These notes report only estimates from a machine-learned model of what the named methods would give, not calculations or measurements. Some random noise has been added.

Our ML-r2SCAN estimate of the interfacial work of separation for an interface holding a sheet density of 7.0e14 O atoms per cm² between Pd(001) and Al2O3(11-20) (corundum structure) (remark: not checked against measurements) is 1.6 J/m2.
Checked the ML-r2SCAN work of separation (relaxed, with the impurity staying on whichever surface gives the lower energy) for W(110) on rutile-type IrO2(100) with a sheet density of 8.3e14 C atoms per cm² between them (remark: not checked against measurements) and got about 2.4 J/m2.
What does ML-HSE06 give for the incremental binding energy (separate cluster and interstitial minus the combined complex, all neutral) of interstitial Cl added to a dopant-vacancy complex of composition Mg3V in silicon? 4.5 eV.
What does ML-HSE06 give for the neutral-pair binding energy (positive when the pair is more stable than its separate neutral parts) of substitutional Cu on the In site directly beside a single Ag atom replacing In in InP (F-43m)? about 0.0 eV.
Method: ML-r2SCAN; property: best-site segregation energy; structure: the ZrGe/Ge(111) heterointerface hosting Zn occupying one Ge site (remark: an idealized interface); value: about -1.21 eV.
ML-r2SCAN+rVV10 puts the relaxed separation work (lower of the values for leaving the impurity on the film or on the substrate) for the interface between Pt3Sn(111) and S-ended 211 MAX-type Ti2SC(0001) containing a sheet density of 1.4e15 Mn atoms per cm² (remark: this method has passed no lab check, and failed one on pairs that react) at 3.3 J/m2.
Result for one Pt atom in an interstitial position added to a complex of one vacancy and three N on adjoining lattice sites in germanium, ML-HSE06 level, interstitial detachment energy (cost of moving the added interstitial far from the cluster, all species neutral): 1.9 eV.
